Neural-network predictions for materials that may not exist

At the ML-r²SCAN level, a-Se43As28Ta24Te5 (remark: a learned potential made the glass) shows a static dielectric constant of 16.
At the ML-r²SCAN level, amorphous Al56In44 oxide (remark: a learned potential made the glass) shows a static dielectric constant of 12.
According to ML-r²SCAN, a-Al2O3-SrO (molar ratio 77:23) (remark: a learned potential made the glass) has a static dielectric constant of 9.
According to ML-r²SCAN, a-As52Se25S15Ge8 (remark: a learned potential made the glass) has a static dielectric constant of 11.